Machine-learning estimates, not calculations

NbIr3(111) (Pm-3m) on a RuAl(100) (Pm-3m) substrate / ML-r²SCAN+rVV10 / work of separation: 5.17 J/m²
Ag2F(10-10) (P-3m1) on a BaSnO3(110) (Pm-3m) substrate / ML-r²SCAN+rVV10 (remark: this method failed a lab check: work of separation) / work of separation: 1.74 J/m²
CuAu(101) (P4/mmm) on a LaCuO3(01-12) (R-3c) substrate / ML-r²SCAN+rVV10 / work of separation: 2.34 J/m²
ZnTe(110) (F-43m) on a ScN(100) (Fm-3m) substrate / ML-r²SCAN+rVV10 / work of separation: 0.47 J/m²
TaB(001) (Cmcm) on a V3Ge(100) (Pm-3n) substrate / ML-r²SCAN+rVV10 / work of separation: 4.51 J/m²
ZnAl2S4(110) (Fd-3m) on a SrF2(110) (Fm-3m) substrate / ML-r²SCAN+rVV10 / work of separation: 0.82 J/m²
HgIn(01-12) (R-3m) on a NaBiO3(0001) (R-3) substrate / ML-r²SCAN+rVV10 (remark: this method failed a lab check: work of separation) / work of separation: 1.26 J/m²
RuO2(100) (P42/mnm) on a SrNb2O6(010) (P21/c) substrate / ML-r²SCAN+rVV10 (remark: this method failed a lab check: work of separation) / work of separation: 1.29 J/m²